Machine-learning estimates, not calculations

We ran surrogate r2SCAN+rVV10 on trigonal Zr₅Te₆(112̄0) on a tetragonal Zr₃GeO₈(001) substrate (remark: this method failed a lab check: work of separation) and found that its work of separation per unit area is 1.88 J/m².